Estimates for ideal, clean interfaces

P42/mnm RuO2(100)/Im-3m Li(110) interface
functional: ML-r2SCAN+rVV10
interface separation energy: 3.5 J m⁻²

P42/mnm IrO2(101)/P63mc MgTe(10-10) interface
functional: ML-r2SCAN+rVV10
remark: this method failed a lab check: work of separation
interface separation energy: 1.5 J m⁻²

Fm-3m Co2FeAl(110)/Pm-3m ScAl3(111) interface
functional: ML-r2SCAN+rVV10
interface separation energy: 3.5 J m⁻²

Pm-3m NbIr3(110) on Pm-3m NiAl(110)
functional: ML-r2SCAN+rVV10
interface separation energy: 5 J m⁻²

Li(110) on AlF3(11−20) (rhombohedral trifluoride structure)
functional: ML-r2SCAN+rVV10
remark: this method failed a lab check: a work of adhesion's change between two substrates
work of interfacial separation per unit area: 1 J m⁻²

P6422 TaSi2(10-11) on Fm-3m Ag(100)
functional: ML-r2SCAN+rVV10
interface separation energy: 2.1 J m⁻²

P21/c MoO2(10-1)/P63/mmc CuAlO2(11-20) interface
functional: ML-r2SCAN+rVV10
remark: this method failed a lab check: work of separation
interface separation energy: 1.6 J m⁻²

P4/nmm ZrS(001)/Fm-3m SrS(100) interface
functional: ML-r2SCAN+rVV10
remark: this method failed a lab check: work of separation
interface separation energy: 0.4 J m⁻²

P6222 NbSi2(10-10)/Fd-3m LaPt2(110) interface
functional: ML-r2SCAN+rVV10
interface separation energy: 3.4 J m⁻²

Pnma NiGe(101) on R-3m YOF(01-12)
functional: ML-r2SCAN+rVV10
remark: this method failed a lab check: work of separation
interface separation energy: 0.8 J m⁻²

corundum-type Al2O3(01−12) with an Y(0001) overlayer
functional: ML-r2SCAN+rVV10
remark: this method failed a lab check: a work of adhesion's change between two substrates
work of interfacial separation per unit area: 1.8 J m⁻²

Fm-3m Cu(111)/Fm-3m Li3Sb(111) interface
functional: ML-r2SCAN+rVV10
remark: this method failed a lab check: work of separation
interface separation energy: 1.2 J m⁻²

MgTiO3(0001) with a Pt(001) overlayer
functional: ML-r2SCAN+rVV10
remark: this method failed a lab check: a work of adhesion's change between two substrates
work of interfacial separation per unit area: 1.1 J m⁻²

Cc BiScO3(010)/F-43m GaAs(110) interface
functional: ML-r2SCAN+rVV10
interface separation energy: 1 J m⁻²

Fm-3m YN(100)/P213 RuSi(100) interface
functional: ML-r2SCAN+rVV10
interface separation energy: 2.3 J m⁻²

Si2N2O(110) with a Bi(0001) overlayer
functional: ML-r2SCAN+rVV10
remark: this method failed its lab check
work of interfacial separation per unit area: 0.5 J m⁻²

P4/mmm Sr2Nb5O9(001)/P21/c Ag2SiS3(001) interface
functional: ML-r2SCAN+rVV10
remark: this method failed a lab check: work of separation
interface separation energy: 0.9 J m⁻²

Fm-3m Rb2O(111)/Cmcm BaZnOS(011) interface
functional: ML-r2SCAN+rVV10
interface separation energy: 0.6 J m⁻²

N-terminated tungsten carbide-type TaN(10−12) with a Na(110) overlayer
functional: ML-r2SCAN+rVV10
remark: this method has passed no lab check, and failed one on pairs that react
work of interfacial separation per unit area: 1.4 J m⁻²

Pm-3m Ti3AlC(100)/Cmcm Hf3AlN(021) interface
functional: ML-r2SCAN+rVV10
interface separation energy: 3.9 J m⁻²

R-3m KNdS2(0001)/Fm-3m RbI(110) interface
functional: ML-r2SCAN+rVV10
interface separation energy: 0.3 J m⁻²

Pm-3m YMg(110) on Fd-3m YPt2(111)
functional: ML-r2SCAN+rVV10
interface separation energy: 3.4 J m⁻²

P4/nmm TaMoN(001) on Pnma Ca2Si(100)
functional: ML-r2SCAN+rVV10
remark: this method failed a lab check: work of separation
interface separation energy: 0.9 J m⁻²

P63/mcm Zr5Si3(10-10) on Immm Ti3B4(001)
functional: ML-r2SCAN+rVV10
interface separation energy: 3.3 J m⁻²